| crystal | symmetry | theory | double refraction for 589 nm light |
|---|---|---|---|
| RaCaAl2O5 | P-3m1, No. 164 | ML-r2SCAN shifted to the HSE06 gap | 0.0179 |
| C8H34Co4Cl4O18Sb6 | P-1 | ML-r2SCAN+rVV10 shifted to the HSE06 gap | 0.059 |
| CsSrH2F | P4/mmm, No. 123 | ML-r2SCAN shifted to the HSE06 gap | 0.0185 |
| LiCl3 | Pnma, No. 62 | ML-r2SCAN shifted to the HSE06 gap | 1.01 |
| NiFe5(AsO4)6 | P1, No. 1 | ML-r2SCAN+U shifted to the HSE06 gap | 0.175 |
| La3(SeO3)4F | P63, No. 173 | ML-r2SCAN shifted to the HSE06 gap | 0.027 |
| Be2GeO4 | Pnma, No. 62 | ML-r2SCAN+U shifted to the HSE06 gap | 0.031 |
| Ga4Co2MoPt2O15 | P-1, No. 2 | ML-r2SCAN+U shifted to the HSE06 gap | 0.31 |
| BaCr2O7 | C2/c, No. 15 | ML-r2SCAN shifted to the HSE06 gap | 0.093 |
| CuCo2(AsO4)2 | P-1, No. 2 | ML-r2SCAN+U shifted to the HSE06 gap | 0.125 |
| RbAg2AsS4 | Ama2, No. 40 | ML-r2SCAN+rVV10 shifted to the HSE06 gap | 0.122 |
| Na5YW4S16 | I41/a, No. 88 | ML-r2SCAN shifted to the HSE06 gap | 0.0213 |
| Na7Ca7Al2AsP8 | Fmm2, No. 42 | ML-r2SCAN+rVV10 shifted to the HSE06 gap | 0.077 |
| Ba2CuReN4 | P21/m | ML-r2SCAN shifted to the HSE06 gap | 0.28 |
| C18H20Ta2F6CaN12Sb | P-1 | ML-r2SCAN+rVV10 shifted to the HSE06 gap | 0.36 |
| CsSbSnS4 | Pm | ML-r2SCAN+rVV10 shifted to the HSE06 gap | 0.34 |
| C10H11AuIP3 | P-1, No. 2 | ML-r2SCAN+rVV10 shifted to the HSE06 gap | 0.36 |
| Tl2VBrCl5 | Imm2 | ML-r2SCAN+U+rVV10 shifted to the HSE06 gap | 0.177 |
| SnGeSe2 | Pmn21, No. 31 | ML-r2SCAN+rVV10 shifted to the HSE06 gap | 0.61 |
| Na3LiPb4O6 | Cm, No. 8 | ML-r2SCAN+rVV10 shifted to the HSE06 gap | 0.155 |
| C12H8N2O4Se | C2/c | ML-r2SCAN+rVV10 shifted to the HSE06 gap | 0.85 |
| Rb2Na3F5 | C2/c | ML-r2SCAN shifted to the HSE06 gap | 0.0033 |
| InTe6Br3 | R-3c, No. 167 | ML-r2SCAN+rVV10 shifted to the HSE06 gap | 1.06 |
| C4H10Cl2N6O4Mg | P21/c, No. 14 | ML-r2SCAN+rVV10 shifted to the HSE06 gap | 0.201 |
| Li5Co(PO4)2F2 | P21/c | ML-r2SCAN+U shifted to the HSE06 gap | 0.036 |
| Sn3P6O6N8 | P-3, No. 147 | ML-r2SCAN shifted to the HSE06 gap | 0.051 |
| BaGeF6 | R-3, No. 148 | ML-r2SCAN shifted to the HSE06 gap | 0.0103 |
| C3H7F2NO2Ca | P21/c, No. 14 | ML-r2SCAN shifted to the HSE06 gap with spin–orbit coupling | 0.057 |
| Ba2HgSe3 | Pnma | ML-r2SCAN+rVV10 shifted to the HSE06 gap | 0.106 |
| ScInSe2 | R-3m, No. 166 | ML-r2SCAN shifted to the HSE06 gap | 0.39 |
| Ba6Y2Lu3Pa3Se3S18 | R-3m, No. 166 | ML-r2SCAN shifted to the HSE06 gap | 0.053 |
| Zn2MnO3 | Cm, No. 8 | ML-r2SCAN+U shifted to the HSE06 gap | 0.043 |